Surrogate-model predictions

monoclinic zirconium(IV) oxide (P21/c, no. 14), complex formed by an As atom occupying an O lattice site and interstitial F (As_O–F_i)
functional: ML-predicted hybrid DFT (HSE06)
remark: shallow levels aren't counted
trap level Et − Ev (+4/+2): 1.99 eV

m-hafnium(IV) oxide, complex formed by an In atom occupying a Hf lattice site and interstitial N (In_Hf–N_i)
functional: ML-predicted hybrid DFT (HSE06)
remark: shallow levels aren't counted
trap level Et − Ev (+3/+2): 0.12 eV